Learned estimates of DFT results (not calculations).

crystal	symmetry	system	method	remark	result
CdO2Zn	#26	-	ML-r2SCAN+U	without LO-TO splitting	maximum zone-center phonon frequency (no LO-TO splitting) 526 cm^-1
Ca(111) on an OsO2(110) substrate	-	-	ML-r2SCAN+rVV10	this method failed a lab check	interface separation energy 3.9 J/m²
elemental phosphorus	#166	-	ML-r2SCAN+rVV10	-	direction-averaged coefficient of linear thermal expansion (CLTE) at 300 K 12 10⁻⁶/K
AgGeMoSc2	#146	-	ML-r2SCAN, quasi-harmonic to first order	-	α_V/3 at 300 K (r2SCAN) 10 10⁻⁶/K
cadmium hydroxide fluoride	#19	-	ML-r2SCAN+rVV10	-	predicted bandgap energy 2.5 eV
CaGaO4Sm	#107	(101) slab	ML-r2SCAN+rVV10	-	surface energy per unit area 1.5 J/m²
Hf4La3N3	#14	-	ML-r²SCAN	-	predicted bandgap energy 0.0 eV
Ba6Bi3P	#14	-	ML-r²SCAN	without LO-TO splitting	maximum zone-center phonon frequency (no LO-TO splitting) 218 cm^-1
CaNb10O18	#7	(010) slab	ML-r²SCAN	-	ionisation energy 5.1 eV
CaNi5	#191	(10-11) slab	ML-r²SCAN	-	surface energy per unit area 1.9 J/m²
O5S2	#14	(010) slab, from the bulk band edges	ML-HSE	-	ionisation energy 9.5 eV
ScTa2B6	R-3m	-	ML-r²SCAN	-	compression modulus 276 GPa